Estimated by a model fitted to DFT

Crystal  Space group  Case  Method  Remark  Result
monoclinic HfO$_{2}$  P2$_{1}$/c  defect pair of an interstitial Cu atom and a substitutional Br impurity at the O site  ML-estimated DFT-HSE06  shallow levels aren't counted  trap level E$_{t}$ − E$_{v}$ (4+/3+) 0.44 eV
Cu2O  Pn-3m  Mg on Cu's site next to Ta on Cu's site  estimated DFT-HSE06  -  E$_{b}$ for (Mg$_{\mathrm{Cu}}$-Ta$_{\mathrm{Cu}}$)$^{+}$ formed from Mg$_{\mathrm{Cu}}^{0}$ + Ta$_{\mathrm{Cu}}^{+}$ (energy released on pairing) 0.8 eV
hexagonal La$_{2}$O$_{3}$  P$\bar{3}$m1  defect pair of a missing O atom and a substitutional Mn impurity at the La site  ML-estimated DFT-HSE06  -  E$_{b}$ for (Mn$_{\mathrm{La}}$-v$_{\mathrm{O}}$)$^{-}$ formed from Mn$_{\mathrm{La}}^{2-}$ + v$_{\mathrm{O}}^{+}$ (energy released on pairing) 0.86 eV
rutile SnO2  P42/mnm  Ca on Sn's site next to F on O's site  surrogate DFT-HSE06  -  E$_{b}$ for (Ca$_{\mathrm{Sn}}$-F$_{\mathrm{O}}$)$^{0}$ formed from Ca$_{\mathrm{Sn}}^{-}$ + F$_{\mathrm{O}}^{+}$ (energy released on pairing) 1.24 eV